Crystal; Space group; System; Theory; Remark; Result
Hf; P6₃/mmc, hexagonal; Ti as a dilute alloying solute; ML-r²SCAN; -; solution enthalpy referenced to the pure solute element 0.2 eV
NaCl-type NdP; -; -; ML-r²SCAN; -; shear modulus 56 GPa
non-crystalline As₃₆Al₁₈Se₄₆; -; -; ML-r2SCAN+rVV10; a learned potential made the glass; ΔEf -0.4 eV per atom
V(110) in contact with KBr(110) (rock salt type); -; -; ML-r2SCAN+rVV10 with HSE06 band edges; -; Schottky barrier to the conduction band 1.1 eV
Cmcm CrIn(010) on I-42d CuGaSe2(110); -; -; ML-r2SCAN+rVV10 with HSE06 band edges; this method failed a lab check; Schottky barrier to the conduction band 0.5 eV
SbGa₂AsS₂; I4̄m2, tetragonal; -; ML-DD-r2SCANH with spin-orbit coupling; -; predicted band gap 1.1 eV
CrB on AlSb(001); -; -; ML-r²SCAN; -; interface energy E_int 1.9 J/m^2
NaBaTaScO₆; P4/nmm, tetragonal; -; ML-HSE06; -; predicted band gap 0.0 eV
Fe(110) in contact with Ta₂Si(101) (CuAl2 type); -; -; ML-r2SCAN+rVV10; this method failed a lab check; interface separation energy 4.5 J/m^2
FeGaTeO6; P-31c; -; ML-r2SCAN, quasi-harmonic to first order; -; mean linear thermal expansion coefficient at 300 K from r2SCAN 7 ppm/°C
Si₅O₆(001) slab; P2₁/c, monoclinic; -; an ML model of the study of adsorption in HSE06 (starting from r2SCAN's structures); -; adsorption energy E_ads of CO calculated with the HSE06 hybrid functional -0.7 eV
RbZnRhF₆; Imma, orthorhombic; -; ML-r²SCAN; -; predicted band gap 1.7 eV
Ca₄MnN₄; P1̄, triclinic; -; ML-r²SCAN; -; total (electronic + ionic) dielectric constant 18
Ni8PdPt3Ir4O32; Pmm2; -; ML-r²SCAN; -; ΔHf -0.8 eV per atom
non-crystalline 68.2P₂O₅–18.7La₂O₃–13.1HfO₂ (mol%); -; -; ML-r2SCAN+rVV10; a learned potential made the glass; Young's modulus of elasticity 55 GPa
Ca₂Cu₃AgSb₄; P4̄m2, tetragonal; -; ML-r²SCAN; -; K0 68 GPa